Estimated by a model fitted to DFT

At the ML-estimated r2SCAN+rVV10 level, a film of Ce(001) on SnO2-terminated BaSnO3(001) (remark: this method failed a lab check: a work of adhesion's change between two substrates) shows a work of separation of 2.97 J/m².